A fitted model's guesses for possibly hypothetical materials (not simulated directly):

Task: estimate the ML-r2SCAN result for Sr5Pt2 in C2/c.
Answer: hyperbolic bandwidth 0.000 eV

Q: What does ML-r2SCAN give for La4PdC2 in Cmcm?
A: The hyperbolic bandwidth is 0.000 eV.

Task: estimate the ML-r2SCAN result for Yb2NaRbP4S12 in C2/m, no. 12.
Answer: hyperbolic bandwidth 0.001 eV

Task: estimate the ML-r2SCAN result for Hf4N2S in R-3m, no. 166.
Answer: hyperbolic bandwidth 0.000 eV

Q: What does ML-r2SCAN give for Zn3Gd in P63/mmc, no. 194?
A: The hyperbolic bandwidth is 0.000 eV.

Task: estimate the ML-r2SCAN+rVV10 result for VCoSe4 in Cm, no. 8.
Answer: hyperbolic bandwidth 0.000 eV

Q: What does ML-r2SCAN give for ScCo2Zn9 in P6/mmm?
A: The hyperbolic bandwidth is 0.000 eV.

Q: What does ML-r2SCAN give for Cu9Au3Ba in C2/m, no. 12?
A: The hyperbolic bandwidth is 0.000 eV.

Task: estimate the ML-r2SCAN result for Bi2CoSc6 in I4/mmm, no. 139.
Answer: hyperbolic bandwidth 0.000 eV

Task: estimate the ML-r2SCAN result for Ti3Si2Mo4W9 in C2/c, no. 15.
Answer: hyperbolic bandwidth 0.000 eV

Task: estimate the ML-r2SCAN result for Pd3CuGe4 in Pm.
Answer: hyperbolic bandwidth 0.000 eV

Task: estimate the ML-r2SCAN result for Ga2AgCa4 in P63mc, no. 186.
Answer: hyperbolic bandwidth 0.000 eV

Q: What does ML-r2SCAN give for AuPt2Zr in I4/mmm, no. 139?
A: The hyperbolic bandwidth is 0.069 eV.

Task: estimate the ML-r2SCAN result for AlMg2Au4Zn in R-3m.
Answer: hyperbolic bandwidth 0.000 eV

Q: What does ML-r2SCAN give for Ga2Cu3Ag9Sb2 in Cmcm?
A: The hyperbolic bandwidth is 0.000 eV.

Q: What does ML-r2SCAN give for ZnCuPt2Y in I-4m2, no. 119?
A: The hyperbolic bandwidth is 0.000 eV.